These calculated values have been blurred a little, so none is exact.

The entry for Al on Hf's site next to Si on Hf's site in monoclinic HfO2 (P21/c) (remark: the host may rearrange around Al_Hf–Si_Hf(+2); the host may rearrange around Al_Hf(+1)) records the approximate HSE06 binding energy (positive if they attract) (Fermi level at the host's own trapped hole's level) as about 0.75 eV.
This section concerns the (Ta_{Hf}–Zr_{Hf}) defect complex in ferroelectric orthorhombic HfO₂, whose binding energy (positive if they attract) (Ta_Hf(-1) + Zr_Hf(0) → Ta_Hf–Zr_Hf(-1)) in approximate HSE06 is -0.30 eV.
Within the approximate HSE06 approximation, the binding energy (positive if they attract) (Fermi level at the host's own trapped hole's level) for the (Al_{Hf}–W_{Hf}) defect complex in HfZrO₄ (Pc, ordered alloy structure) (remark: the host may rearrange around Al_Hf(+1)) takes the value about 0.3 eV.
At the approximate HSE06 level, the binding energy (positive if they attract) (Al_Si(-1) + Ga_Si(-1) → Al_Si–Ga_Si(-2)) for the (Al_{Si}–Ga_{Si}) defect complex in diamond cubic Si (Fd3̄m) is about -0.58 eV.
If approximate PBE0 is used for Al on La's site next to Sr on La's site in hexagonal La2O3 (P-3m1), the resulting binding energy (positive if they attract) (Al_La(+1) + Sr_La(-1) → Al_La–Sr_La(0)) is about 0.0 eV.
Next is the (B_{Si}–N_{O}) defect complex in Si₂N₂O (Cmc2₁), where approximate HSE06 puts the binding energy (positive if they attract) (B_Si(-1) + N_O(0) → B_Si–N_O(-1)) at about 0.1 eV.
Next is the (La_{Sr}–V_{Ti}) defect complex in tetragonal SrTiO₃ (I4/mcm) (remark: sensitive to the host's soft mode; the perfect host can distort, which the reference lacks; the host may rearrange around La_Sr–v_Ti(+1); La_Sr–v_Ti can rearrange into a lower defect; the host may rearrange around v_Ti(0); v_Ti can rearrange into a lower defect), where approximate r²SCAN puts the binding energy (positive if they attract) (La_Sr(+1) + v_Ti(0) → La_Sr–v_Ti(+1)) at -0.15 eV.
Here the binding energy (positive if they attract) (Au_Si(-1) + vanadium_i(0) → Au_Si–vanadium_i(-1)) for a substitutional Au dopant neighboring vanadium at an interstitial site in diamond cubic Si (Fd3̄m) is given by approximate HSE06 as 2.12 eV.
For F on O's site next to P on Si's site in alpha-quartz SiO2 (P3221), we find the approximate HSE06 binding energy (positive if they attract) (F_O(-1) + P_Si(+1) → F_O–P_Si(0)) to be 2.9 eV.
Using approximate r²SCAN, we find that the binding energy (positive if they attract) (Re_Mo(0) + v_S(-1) → Re_Mo–v_S(-1)) for the (Re_{Mo}–V_{S}) defect complex in molybdenite (MoS₂) (P6₃/mmc) (remark: the donor level of Re_Mo is probably too deep) is about 1.0 eV.
For the binding energy (positive if they attract) (Be_Al(-1) + S_N(+1) → Be_Al–S_N(0)) for the (Be_{Al}–S_{N}) defect complex in wurtzite AlN, the approximate PBE0 value is about 1.62 eV.
For the (V_{Be}–V_{Be}) defect complex in wurtzite BeO (P6₃mc) (remark: v_Be–v_Be(-4) may not be converged; v_Be–v_Be can rearrange into a lower defect), the binding energy (positive if they attract) (v_Be(-2) + v_Be(-2) → v_Be–v_Be(-4)) at the approximate HSE06 level of theory is -2.1 eV.
At the approximate r²SCAN level, the binding energy (positive if they attract) (Si_C(0) + Sn_C(0) → Si_C–Sn_C(0)) for the (Si_{C}–Sn_{C}) defect complex in diamond (C) is -3.29 eV.
